Estimates for ideal, clean interfaces

According to estimated r2SCAN+rVV10, MgV$_{2}$O$_{6}$ (001) with a HgF$_{2}$ (110) overlayer has a work of separation of 0.67 J/m².
At the estimated r2SCAN+rVV10 level, CsN$_{3}$ (112) with a MgF$_{2}$ (100) overlayer shows a work of separation of 0.5 J/m².
At the estimated r2SCAN+rVV10 level, LaNi$_{2}$ (100) with an α-W (110) overlayer shows a work of separation of 3.76 J/m².
According to estimated r2SCAN+rVV10, ZnGeP$_{2}$ (110) with a TaRu (111) overlayer (remark: this method failed a lab check: work of separation) has a work of separation of 3.12 J/m².
According to estimated r2SCAN+rVV10, Pm-3m YbIn(111) on I4/mcm CoSn2(110) has a work of separation of 2.57 J/m².
According to estimated r2SCAN+rVV10, Sr$_{2}$NI (0001) with an Ir (110) overlayer (remark: this method failed a lab check: work of separation) has a work of separation of 0.77 J/m².
According to estimated r2SCAN+rVV10, AlP (110) with a CaBr$_{2}$ (010) overlayer has a work of separation of 0.43 J/m².
According to estimated r2SCAN+rVV10, ThSiO$_{4}$ (110) with a ZnO (10$\bar{1}$0) overlayer has a work of separation of 1.18 J/m².